Estimated by a model fitted to DFT

With ML-predicted HSE06, we obtain for the first-neighbour pair formed by La substituting for Al and an interstitial Na atom in α-Al2O3 a binding energy evaluated at the conduction band's bottom of 0.79 eV.